Machine-learning estimates, not calculations

orthorhombic VB(111) with a tetragonal Ti₅Se₄(110) overlayer by ML-estimated r2SCAN+rVV10 -> ideal work of separation (W_sep) 2.1 J/m^2
trigonal SnS₂(0001) with a cubic V₃Si(110) overlayer by ML-estimated r2SCAN+rVV10 (remark: this method failed a lab check: work of separation) -> ideal work of separation (W_sep) 4.5 J/m^2
Fm-3m SrO(100) on Fm-3m K2S(111) by ML-estimated r2SCAN+rVV10 -> ideal work of separation (W_sep) 0.3 J/m^2
tetragonal Ti₅Si₄(100) with a cubic La(111) overlayer by ML-estimated r2SCAN+rVV10 -> ideal work of separation (W_sep) 2.9 J/m^2